However they are worded, all statements below give machine-learned estimates of the named method's results, not calculations or measurements. Some random noise has been added.

Estimated HSE06 puts the pair binding energy (energy of the isolated neutral defects minus that of the neutral pair) for a complex of Fe at a site normally held by In and the Sb_P substitutional defect at nearest-neighbour separation in InP (F-43m) at about 0.3 eV.
If estimated HSE06 is used for a single Nb interstitial adjacent to S substituting for O in rutile GeO2, the resulting pair stabilization energy (energy saved by combining two neutral defects into a neutral complex) is 0.2 eV.
In this work, the neutral-state binding energy for the nearest-neighbour configuration of substitutional Li on the Ti site and the H-on-O substitution in TiO2 (I41/amd) at the estimated HSE06 level is about 1.5 eV.
Checked the estimated HSE06 association energy (energy released on pairing, with all species neutral) for a complex of Hf at an interstitial site and the Pt interstitial at nearest-neighbour separation in bixbyite Sc2O3 and got 2.3 eV.
Property: neutral-pair binding energy; system: β-Ga2O3 with interstitial Cr sitting right next to an interstitial O atom; estimated HSE06 value: 3.89 eV.
In estimated HSE06, the defect-defect binding energy associated with a single Bi atom replacing Ge paired with interstitial Sc at nearest-neighbour distance in rutile GeO2 (remark: all defects neutral) is 0.45 eV.
For the pair stabilization energy (energy saved by combining two neutral defects into a neutral complex) for interstitial Zn and an empty W lattice site on neighbouring sites in bulk 2H-WSe2, the estimated HSE06 value is 3.46 eV.
The table lists the estimated HSE06 complex binding energy (sum of the two neutral formation energies minus that of the neutral pair) for a pair of adjacent defects in SnO comprising substitutional Br on the O site and one Mo atom in place of a host Sn atom as about 0.86 eV.
For the first-neighbour pair formed by Se on the O sublattice and the Cr interstitial in CeO2 (Fm-3m) (remark: all defects neutral), the defect-defect binding energy at the estimated HSE06 level of theory is 0.2 eV.
If estimated HSE06 is used for rutile GeO2 containing Te on the O sublattice and substitutional Pd on the Ge site as nearest neighbours, the resulting defect binding energy (pair and separate parts all uncharged, positive means bound) is about 1.8 eV.
Checked the estimated HSE06 neutral-state binding energy for Sr occupying one Ca site adjacent to one Cr atom in an interstitial position in CaF2 and got 1.1 eV.
The predicted defect-pair binding energy (all species neutral, positive for attraction) for the Ru_i defect paired with the N_i defect at nearest-neighbour distance in zinc-blende ZnSe, using estimated HSE06, is about 3.65 eV.
The short answer is that the estimated HSE06 binding energy (separated minus paired, all defects neutral) for an added Pt atom on top of the layer with the Ag-on-W substitution as its nearest neighbour in monolayer WSe2 is 2.3 eV.
Modelling a pair of adjacent defects in monolayer MoS2 comprising Re substituting for Mo and an adsorbed F atom with estimated HSE06, one finds that the neutral binding energy (referenced to the two isolated neutral defects, positive if pairing is favoured) is 1.15 eV.
In the case of the nearest-neighbour pair of a single Br atom replacing Te and the P-on-Te substitution in zinc-blende ZnTe, the binding energy (neutral pair relative to its separate neutral parts, positive if bound) from estimated HSE06 is about 1.9 eV.
If estimated HSE06 is used for a pair of adjacent defects in ZnS comprising one O atom in place of a host S atom and one Ni atom in an interstitial position, the resulting binding energy (neutral pair relative to its separate neutral parts, positive if bound) is about 0.8 eV.
For reference, the estimated HSE06 defect-pair binding energy for W occupying one Y site in the first coordination shell of a single Pd interstitial in bixbyite Y2O3 (remark: all defects neutral) is 1.7 eV.
